Estimates for ideal, clean interfaces

- β-Mo<sub>2</sub>N(001)/cubic La(110) interface: estimated r2SCAN+rVV10 work of separation 2.62 J m-2